ML-r²SCAN+rVV10 gives NdLaCs2Se4 in P2/m, #10 (remark: 4f levels left out) an estimated E_g of 2.17 eV.